A fitted model's guesses (not calculations):

With ML-r2SCAN with HSE06 band edges, we obtain for a ScSe/c-BN (110) Schottky contact (remark: this method failed a lab check) a barrier height ΦBn of 2.61 eV. Calculations on a NiAs2/AlN (000-1) Schottky contact with ML-r2SCAN with HSE06 band edges (remark: this method failed a lab check) yield a barrier height ΦBn of 3.04 eV.